Cu7 O32 Ru8 Zn1 (P6̄, no. 174) | ML-DFT (PBEsol) | bulk resistivity at room temperature: 97 uOhm cm
Ba9Al4Ga8Cu3 (Cmcm), (011) surface | ML-r2SCAN meta-GGA | work function Φ: 2.41 eV
a-HfO₂–B₂O₃ (87 mol% HfO₂, 13 mol% B₂O₃) | ML-r²SCAN with HSE06's shift (remark: a learned potential made the glass; this method failed a lab check) | estimated Tauc optical gap: 5.60 eV
amorphous Hf59Sn38La3 oxide | ML-r²SCAN+rVV10 (remark: a learned potential made the glass) | energy of formation from the elements: -2.95 eV/atom
amorphous Y56Fe44 oxide | ML-r²SCAN+rVV10 (remark: a learned potential made the glass) | mass per unit volume: 5.20 g cm⁻³
Al1 Cr2 Fe1 In1 O7 (P1̄, no. 2) | ML-HSE06 hybrid DFT | estimated electronic band gap: 2.53 eV
C3 Na3 O9 Pr1 (Ama2, no. 40), at 300 kelvin | ML-r2SCAN meta-GGA | lattice thermal conductivity κ_pure of isotopically pure material: 1.06 W/m·K
Mn4 S9 Se2 Sr4 W3 (Fm3̄m, no. 225), S monovacancy (V_S) | ML-HSE06 hybrid DFT (remark: further charges may be stable) | acceptor ionization energy (−/0): 1.63 eV